README: all listed values are machine-learned estimates of what the stated method would give and should not be cited as calculations or measurements. Some random noise has been added.

For the pair binding energy (neutral defects, isolated defects minus complex) for the Bᵢ–Coᵢ center in zincblende Si₀.₅Ge₀.₅ (ordered alloy phase), the ML-predicted HSE06 value is about 2.27 eV.
For the pairing energy (positive = bound) for neutral defects for the La–Ag complex (La_Ge–Ag_i) in zinc-blende SiGe (ordered mixed crystal), the ML-predicted HSE06 value is about 2.4 eV.
In the ML-predicted HSE06 description of Sn_Ge–Sr_Ge in Ge, the pair binding energy (neutral defects, energy released on pairing) is 0.2 eV.
The total binding energy (fully separated minus clustered, neutral charge states throughout) that ML-predicted HSE06 assigns to a cluster of two Be and two S substituted next to a vacancy in diamond cubic Si is 8.75 eV.
